Estimates, from a fitted model

Each compound, then its ML-estimated elastic constant C13 [GPa]
DyCo2B2C: 128
CoVO4: 76
TmCO3 (R-3c, no. 167): 83
LaRhSn5: 49.6
Al5As3: 43.1
FeGeCl6: 9.2
Tm4WO8: 113
Al0.81Sc0.19N: 120
TiSn0.04B1.93: 97
ErV0.9Nb0.1O4: 84
CeMo3: 120
SiB2Ta1.25Mo3.75 (I4/mcm, no. 140): 185
AlCo3H12: 42.4
Si5Hg6Pd6O19: 65
ruthenium(III) oxide: 211
Mg0.97Mn0.03O2H2 (P-3m1, no. 164): 8.8